Learned estimates of DFT results for possibly hypothetical materials

Crystal, Functional, Remark, Work of interfacial separation [J/m²]
film of Ta(100) on hexagonal NbN(101̄0), ML-r²SCAN+rVV10, this method failed a lab check, 4.0
film of SrSb₂O₆(112̄0) on TiSi₂(010) (Fddd), ML-r²SCAN+rVV10, this method failed a lab check, 2.9
film of IrP₃(100) on AlGaAs₂(100) [zincblende (110)], ML-r²SCAN+rVV10, this method failed a lab check, 1.5
film of WC(101̄0) on CoSi₂(111), ML-r²SCAN+rVV10, this method failed a lab check, 3.5
P63/mmc Hf(10-11) on P63/mmc Pr(0001), ML-r²SCAN+rVV10, this method failed a lab check, 2.7
"film of Bi(011̄2) on SrTiO₃(110), lattice match 2", ML-r²SCAN+rVV10, this method failed a lab check, 0.4
I4/mmm NbPd3(001) on P-3m1 PtSe2(0001), ML-r²SCAN+rVV10, this method failed a lab check, 2.1
film of ScN(100) on SnS₂(0001), ML-r²SCAN+rVV10, this method failed a lab check, 0.5
film of Li₂Te(110) on CaTiO₃(001), ML-r²SCAN+rVV10, this method failed a lab check, 0.9
film of Sn(101) on GaAs(110), ML-r²SCAN+rVV10, this method failed a lab check, 0.8
film of Pt₅Se₄(001) on Cu₂O(110), ML-r²SCAN+rVV10, this method failed a lab check, 1.2
P-3m1 CaMg2N2(10-11) on Pm-3m CsHgF3(110), ML-r²SCAN+rVV10, this method failed a lab check, 1.5